Cs2NaPbBr5 [Cmc21]; ML-r2SCAN+rVV10; electron effective mass 0.82 m_e
C$_{26}$H$_{22}$N$_4$Te$_6$ [P$\bar{1}$]; ML-r2SCAN+rVV10; electron effective mass 2.48 m_e
Co2 Mn5 O12 Sc2 [C2]; ML-r2SCAN+U; electron effective mass 1.86 m_e
Ba2 Cl3 Er3 Mg1 O6 [R3m]; ML-r2SCAN+U; electron effective mass 0.70 m_e
Li11FeW7O28 [Cm]; ML-r2SCAN+U; electron effective mass 29 m_e
Ge28 S24 Se1 Sn4 Te7 [Imma]; ML-r2SCAN+rVV10; electron effective mass 0.32 m_e
C$_{38}$H$_{32}$O$_4$Si$_4$ [P$\bar{1}$]; ML-r2SCAN+rVV10; electron effective mass 7.0 m_e
As12 Ca33 Ru1 S1 Se16 [Imm2]; ML-r2SCAN meta-GGA; electron effective mass 5.1 m_e
ordered BaTa$_2$Se$_{1.5}$S$_{2.5}$ [Pm]; ML-r2SCAN+rVV10; electron effective mass 0.70 m_e
Co1 Fe1 In2 O10 Sr4 [P6$_3$mc]; ML-r2SCAN+U; electron effective mass 12.2 m_e
TiTaMoO6 [P-1]; ML-r2SCAN+U; electron effective mass 2.76 m_e
KScGe2O6 [C2/c]; ML-r2SCAN meta-GGA; electron effective mass 0.49 m_e